Ge$_{2}$As$_{2}$S$_{7}$ [Pc, no. 7] by ML-r2SCAN meta-GGA -> m$_{e}$* 1.07 mₑ